C₄H₆Cl₂N₂OV (space group #2) was studied in ML-DFT (r2SCAN), where its shear modulus equals 7 GPa.

Within ML-r2SCAN and r2SCAN+rVV10, Ba₄Cu₈SnSe₃S₁₆ (space group #2) is found to have an electronic permittivity of 8.